Neural-network predictions for materials that may not exist:

When Sr3P2O8 (0001) deposited on SmSF (001) is calculated with ML-r2SCAN+rVV10 with HSE06 band edges (remark: 4f levels left out), the valence band step from SmSF to Sr3P2O8 is 0.96 eV.
We ran ML-r2SCAN+rVV10 with HSE06 band edges on P42/mnm SnO2(110) on P63mc InN(11-20) and found that its valence band step from InN to SnO2 is -1.80 eV.
When R-3m KYS2(0001) on R-3 SbI3(0001) is calculated with ML-r2SCAN+rVV10 with HSE06 band edges, the valence band step from SbI3 to KYS2 is 1.96 eV.
When CuAlSe2 (110) deposited on HoNiSb (110) is calculated with ML-r2SCAN+rVV10 with HSE06 band edges (remark: 4f levels left out), the valence band step from HoNiSb to CuAlSe2 is -1.01 eV.
We ran ML-r2SCAN+rVV10 with HSE06 band edges on AgSbF6 (100) deposited on GaAs (111)B and found that its valence band step from GaAs to AgSbF6 is -3.02 eV.
When ZnSb (100) deposited on CdZnTe2 (100) [zincblende (110)] is calculated with ML-r2SCAN+rVV10 with HSE06 band edges, the valence band step from CdZnTe2 to ZnSb is 0.66 eV.
We ran ML-r2SCAN+rVV10 with HSE06 band edges on Fm-3m LiF(100) on R-3m LiRhO2(10-14) and found that its valence band step from LiRhO2 to LiF is -4.51 eV.
When ThO2 (110) deposited on Si (110) is calculated with ML-r2SCAN+rVV10 with HSE06 band edges, the valence band step from Si to ThO2 is -3.86 eV.
We ran ML-r2SCAN+rVV10 with HSE06 band edges on RbLaSe2 (10-14) deposited on IrP3 (100) and found that its valence band step from IrP3 to RbLaSe2 is -1.71 eV.
We ran ML-r2SCAN+rVV10 with HSE06 band edges on Si3Ge (112) [diamond structure (110)] deposited on SnO2 (110), lattice match 2 and found that its valence band step from SnO2 to Si3Ge is 3.02 eV.
We ran ML-r2SCAN+rVV10 with HSE06 band edges on Ba3As14 (010) deposited on TaRuSb (110) and found that its valence band step from TaRuSb to Ba3As14 is -0.46 eV.
When IrAs3 (100) deposited on MgB9N (10-11) is calculated with ML-r2SCAN+rVV10 with HSE06 band edges, the valence band step from MgB9N to IrAs3 is 1.40 eV.
We ran ML-r2SCAN+rVV10 with HSE06 band edges on Rb2S (110) deposited on GaAs (111)B and found that its valence band step from GaAs to Rb2S is -1.20 eV.
When 4H SiC (10-10) deposited on cubic ZrO2 (111) is calculated with ML-r2SCAN+rVV10 with HSE06 band edges, the valence band step from ZrO2 to SiC is 2.13 eV.
When F-43m TbNiSb(110) on Pmn21 AgCd2GaS4(100) is calculated with ML-r2SCAN+rVV10 with HSE06 band edges (remark: 4f levels left out), the valence band step from AgCd2GaS4 to TbNiSb is 1.62 eV.
We ran ML-r2SCAN+rVV10 with HSE06 band edges on Mg2NF (001) deposited on cubic C (100) and found that its valence band step from C to Mg2NF is -0.64 eV.
We ran ML-r2SCAN+rVV10 with HSE06 band edges on cubic PbTiO3 (110) deposited on c-BN (100) and found that its valence band step from BN to PbTiO3 is -1.03 eV.
When R-3m KLaO2(0001) on P4/nmm NdOBr(001) is calculated with ML-r2SCAN+rVV10 with HSE06 band edges (remark: 4f levels left out), the valence band step from NdOBr to KLaO2 is 4.31 eV.
When ZnPtF6 (01-12) deposited on tetragonal GeO2 (110), lattice match 2 is calculated with ML-r2SCAN+rVV10 with HSE06 band edges, the valence band step from GeO2 to ZnPtF6 is -0.40 eV.
We ran ML-r2SCAN+rVV10 with HSE06 band edges on CaAl4O7 (100) deposited on Ga2AsP (100) [zincblende (110)] and found that its valence band step from Ga2AsP to CaAl4O7 is -2.82 eV.
When Se (10-10) deposited on Ca4P2O (001) is calculated with ML-r2SCAN+rVV10 with HSE06 band edges, the valence band step from Ca4P2O to Se is -0.11 eV.
We ran ML-r2SCAN+rVV10 with HSE06 band edges on Lu2Si2O7 (110) deposited on ZnO (11-20) and found that its valence band step from ZnO to Lu2Si2O7 is -0.95 eV.
We ran ML-r2SCAN+rVV10 with HSE06 band edges on AgInS2 (110) deposited on BaSnO3 (100) and found that its valence band step from BaSnO3 to AgInS2 is 1.90 eV.
When MoSe2 (0001) deposited on GaAs (111)B is calculated with ML-r2SCAN+rVV10 with HSE06 band edges, the valence band step from GaAs to MoSe2 is -0.85 eV.
We ran ML-r2SCAN+rVV10 with HSE06 band edges on RbTmS2 (10-14) deposited on MgF2 (100) (remark: 4f levels left out) and found that its valence band step from MgF2 to RbTmS2 is 5.56 eV.
When ZnSe (110) deposited on Sb2Te2Se (0001) is calculated with ML-r2SCAN+rVV10 with HSE06 band edges, the valence band step from Sb2Te2Se to ZnSe is -1.29 eV.
We ran ML-r2SCAN+rVV10 with HSE06 band edges on SrO2 (001) deposited on HfS2 (0001) and found that its valence band step from HfS2 to SrO2 is 0.46 eV.
We ran ML-r2SCAN+rVV10 with HSE06 band edges on SnO2 (100) deposited on Ge (110), lattice match 2 and found that its valence band step from Ge to SnO2 is -3.34 eV.
When PdSe (100) deposited on Ta2O5 (100) is calculated with ML-r2SCAN+rVV10 with HSE06 band edges, the valence band step from Ta2O5 to PdSe is 2.81 eV.
We ran ML-r2SCAN+rVV10 with HSE06 band edges on Sb2Te2Se (0001) deposited on monoclinic HfZrO4 (102) [ferroelectric hafnia (210)] and found that its valence band step from HfZrO4 to Sb2Te2Se is 2.40 eV.
We ran ML-r2SCAN+rVV10 with HSE06 band edges on Pnma GeS(100) on P-3m1 MgI2(0001) and found that its valence band step from MgI2 to GeS is 1.69 eV.
When HgF2 (111) deposited on CaTe (100) is calculated with ML-r2SCAN+rVV10 with HSE06 band edges, the valence band step from CaTe to HgF2 is -2.55 eV.